# ML estimates for possibly hypothetical materials

When P63/mmc TaS2(0001) on Pmc21 ScAlN2(110) [wurtzite (10-10)] is calculated with ML-r2SCAN+rVV10 (remark: this method failed a lab check), the work of separation is 0.86 J/m².

We ran ML-r2SCAN+rVV10 on ThGe(100) [Fm-3m] deposited on CuInTe₂(001) [I-42d] (remark: this method failed a lab check) and found that its work of separation is 1.21 J/m².

When SrMoO₄(001) [I4₁/a] deposited on SnO₂(100) [P4₂/mnm] is calculated with ML-r2SCAN+rVV10 (remark: this method failed a lab check), the work of separation is 0.90 J/m².

We ran ML-r2SCAN+rVV10 on LuPO₄(110) [I4₁/amd] deposited on Ba₄Ta₂O₉(0001) [P6₃/m] (remark: this method failed a lab check) and found that its work of separation is 0.46 J/m².

When Cu(100) [Fm-3m] deposited on ScPt(110) [Pm-3m] is calculated with ML-r2SCAN+rVV10 (remark: this method failed a lab check), the work of separation is 2.84 J/m².

We ran ML-r2SCAN+rVV10 on P213 CoSi(111) on P63/mmc Ti2AlN(0001), fit 2 (remark: this method failed a lab check) and found that its work of separation is 5.25 J/m².

We ran ML-r2SCAN+rVV10 on Fm-3m LuN(100) on I4mm BaSrTi2O6(100) [perovskite (110)] (remark: this method failed a lab check) and found that its work of separation is 0.99 J/m².

We ran ML-r2SCAN+rVV10 on Ca(100) [Fm-3m] deposited on Si₃Ge(110) [P-4m2] [diamond structure (100)] (remark: this method failed a lab check) and found that its work of separation is 2.22 J/m².

We ran ML-r2SCAN+rVV10 on Cu(100) [Fm-3m] deposited on La₂O₂Te(102) [I4/mmm] (remark: this method failed a lab check) and found that its work of separation is 1.07 J/m².

We ran ML-r2SCAN+rVV10 on Na₂S(111) [Fm-3m] deposited on Bi₂O₂Se(103) [I4/mmm] (remark: this method failed a lab check) and found that its work of separation is 0.58 J/m².

When Au(111) [Fm-3m] deposited on VS₄(11-1) [C2/c] is calculated with ML-r2SCAN+rVV10 (remark: this method failed a lab check), the work of separation is 0.59 J/m².

When FePt(100) [P4/mmm] deposited on Ta₃N₅(110) [Cmcm] is calculated with ML-r2SCAN+rVV10 (remark: this method failed a lab check), the work of separation is 2.45 J/m².